K2NiF4-type Sr₂MnO₄ / ML-r2SCAN+U (remark: without LO-TO splitting) / highest optical phonon frequency at Γ 559 1/cm
Au(111) on Y2O3(110) (bixbyite structure) / ML-r2SCAN+rVV10 with HSE06 band edges / Schottky barrier height for electrons 3.3 eV
Ga4MgOTe6 (P63mc), Ga and Mg on each other's sites, charge: 0 / ML-r2SCAN / formation energy of a close antisite pair 0.6 eV
Ti₃C₂Cl₂ contact to single-layer MoTe₂ / ML-r2SCAN+rVV10 with HSE06 band edges (remark: this method failed a lab check) / Schottky barrier height for electrons 0.9 eV
MgMn₃CrO₈ (C2/m, No. 12) / ML-r2SCAN+U / shear elastic modulus 65 GPa
SrHfSiO₅ (C2/c, No. 15), Va_O center / ML-r2SCAN with HSE06 band edges (remark: further charges may be stable) / (0/1+) level relative to the valence band maximum 5.1 eV
CaMnNiP₂ (I4̄m2, No. 119), (116) face / ML-r2SCAN / surface formation energy 0.9 J m-2
Rb2W3O10 (C2/c) / ML-r2SCAN (remark: without LO-TO splitting) / highest optical phonon frequency at Γ 977 1/cm